Cr3Ge on a GaN(0001) substrate / ML-r²SCAN with HSE06 band edges (remark: this method failed a lab check) / electron barrier: 0.68 eV
TaCo2B2 (space group Cmc21), (100) surface / ML-r2SCAN / work function: 4.78 eV